Within ML-r2SCAN+rVV10, Hf-Al-Si-O glass (cation ratio Hf:Al:Si = 56:34:10) (remark: a learned potential made the glass) is found to have a Young modulus of 144 GPa. Ti-W-O glass (cation ratio Ti:W = 57:43) was studied in ML-r2SCAN+rVV10 (remark: a learned potential made the glass), where its Young modulus equals 64 GPa. amorphous Ag11Zr6Se61Te22 was studied in ML-r2SCAN+rVV10 (remark: a learned potential made the glass), where its Young modulus equals 23.2 GPa. Within ML-r2SCAN+rVV10, Zr-Hf-Ti-Pb-O glass (cation ratio Zr:Hf:Ti:Pb = 55:21:18:6) (remark: a learned potential made the glass) is found to have a Young modulus of 129 GPa. Within ML-DFT (r2SCAN), amorphous Ni75B11P14 (remark: a learned potential made the glass; the modulus is about 15% above a fully relaxed glass's) is found to have a Young modulus of 124 GPa. Within ML-r2SCAN+rVV10, amorphous Hf43O35H22 at 2.081 g/cm³ (remark: a learned potential made the glass) is found to have a Young modulus of 148 GPa. Ta-Nb-Zr-O glass (cation ratio Ta:Nb:Zr = 60:25:15) was studied in ML-r2SCAN+rVV10 (remark: a learned potential made the glass), where its Young modulus equals 89 GPa. Within ML-r2SCAN+rVV10, amorphous Hf47Ge36Ti9Si8 oxide (remark: a learned potential made the glass) is found to have a Young modulus of 99 GPa. Within ML-r2SCAN+rVV10, In-Ti-Zr-O glass (cation ratio In:Ti:Zr = 44:36:20) (remark: a learned potential made the glass) is found to have a Young modulus of 117 GPa. Within ML-r2SCAN+rVV10, Si0.731N0.269:H glass (22 at.% H, density 2.368 g/cm³) (remark: a learned potential made the glass) is found to have a Young modulus of 116 GPa. C-B glass (16 at.% B, balance C, density 2.781 g/cm³) was studied in ML-r2SCAN+rVV10 (remark: a learned potential made the glass), where its Young modulus equals 509 GPa. Within ML-r2SCAN+rVV10, Hf-Mg-Al-O glass (cation ratio Hf:Mg:Al = 69:21:10) (remark: a learned potential made the glass) is found to have a Young modulus of 148 GPa. Within ML-r2SCAN+rVV10, amorphous Sn68Si20Ti12 oxide (remark: a learned potential made the glass) is found to have a Young modulus of 108 GPa. Within ML-r2SCAN+rVV10, Al-S-In-Te glass (30 at.% S, 16 at.% In and 16 at.% Te, balance Al) (remark: a learned potential made the glass) is found to have a Young modulus of 47.0 GPa. amorphous Al65B35 oxynitride with 40% N was studied in ML-r2SCAN+rVV10 (remark: a learned potential made the glass), where its Young modulus equals 158 GPa. Zr-Bi-Si-Hf-O glass (cation ratio Zr:Bi:Si:Hf = 87:9:3:1) was studied in ML-r2SCAN+rVV10 (remark: a learned potential made the glass), where its Young modulus equals 129 GPa. amorphous Si49Ca34B17 oxide was studied in ML-r2SCAN+rVV10 (remark: a learned potential made the glass), where its Young modulus equals 63 GPa. amorphous Se21Ge9Te70 was studied in ML-r2SCAN+rVV10 (remark: a learned potential made the glass), where its Young modulus equals 18.0 GPa. Zr-La-Hf-O glass (cation ratio Zr:La:Hf = 73:22:5) was studied in ML-r2SCAN+rVV10 (remark: a learned potential made the glass), where its Young modulus equals 123 GPa. Within ML-r2SCAN+rVV10, Se-Ge-Sb glass (38 at.% Ge and 3 at.% Sb, balance Se) (remark: a learned potential made the glass) is found to have a Young modulus of 21.8 GPa. Within ML-r2SCAN+rVV10, P-Si-H-N glass (31 at.% Si, 21 at.% H and 15 at.% N, balance P, density 2.413 g/cm³) (remark: a learned potential made the glass) is found to have a Young modulus of 95 GPa. Hf-La-Sr-O glass (cation ratio Hf:La:Sr = 53:30:17) was studied in ML-r2SCAN+rVV10 (remark: a learned potential made the glass), where its Young modulus equals 99 GPa. Te-Sb-Ge glass (35 at.% Sb and 9 at.% Ge, balance Te) was studied in ML-r2SCAN+rVV10 (remark: a learned potential made the glass), where its Young modulus equals 21.3 GPa. amorphous Co69Zr22W9 was studied in ML-DFT (r2SCAN) (remark: a learned potential made the glass; the modulus is about 15% above a fully relaxed glass's), where its Young modulus equals 135 GPa. Hf-Y-O glass (cation ratio Hf:Y = 84:16) was studied in ML-r2SCAN+rVV10 (remark: a learned potential made the glass), where its Young modulus equals 145 GPa. Zr-Ti-Ta-O glass (cation ratio Zr:Ti:Ta = 56:24:20) was studied in ML-r2SCAN+rVV10 (remark: a learned potential made the glass), where its Young modulus equals 126 GPa. Within ML-r2SCAN+rVV10, amorphous Hf55Sr30Ta15 oxide (remark: a learned potential made the glass) is found to have a Young modulus of 100 GPa. amorphous Fe43Ti29Al28 oxide was studied in ML-r2SCAN+rVV10 (remark: a learned potential made the glass), where its Young modulus equals 120 GPa. (Ti0.53Hf0.47)O2 glass was studied in ML-r2SCAN+rVV10 (remark: a learned potential made the glass), where its Young modulus equals 136 GPa. Within ML-r2SCAN+rVV10, Sn-Si-Zn-O glass (cation ratio Sn:Si:Zn = 73:16:11) (remark: a learned potential made the glass) is found to have a Young modulus of 112 GPa. Within ML-r2SCAN+rVV10, Zr-Al-Te-O glass (cation ratio Zr:Al:Te = 40:33:27) (remark: a learned potential made the glass) is found to have a Young modulus of 98 GPa. W-Si glass (47 at.% Si, balance W) was studied in ML-DFT (r2SCAN) (remark: a learned potential made the glass; the modulus is about 15% above a fully relaxed glass's), where its Young modulus equals 218 GPa.